amorphous Ga72Y22B6 oxide; ML-r²SCAN with HSE06's shift (remark: a learned potential made the glass; this method failed a lab check); predicted Tauc bandgap Eg: 3.99 eV
76.5HfO₂·9.3La₂O₃·14.2TiO₂ glass; ML-r²SCAN with HSE06's shift (remark: a learned potential made the glass; this method failed a lab check); predicted Tauc bandgap Eg: 4.48 eV
Al₀.₆₇Hf₀.₂₃Si₀.₁O₀.₆₆₆N₀.₆₆₆ glass; ML-r²SCAN with HSE06's shift (remark: a learned potential made the glass; this method failed a lab check); predicted Tauc bandgap Eg: 4.08 eV
81.8Ta₂O₅·12.7TiO₂·5.5ZnO glass; ML-r²SCAN with HSE06's shift (remark: a learned potential made the glass; this method failed a lab check); predicted Tauc bandgap Eg: 4.57 eV